Properties predicted by machine learning for possibly hypothetical materials (not calculations).

crystal & method & remark & formation energy [eV/atom] \\
\hline
amorphous Co40B47Fe13 & ML-r2SCAN meta-GGA & a learned potential made the glass & -0.03 \\